Machine-learning estimates for materials that may not exist (not first-principles results)

crystal, space group, method, interband imaginary permittivity ε″ at 0.5 eV
Ga2Ni9Ge3B8Au2, C2221, ML-r2SCAN, 56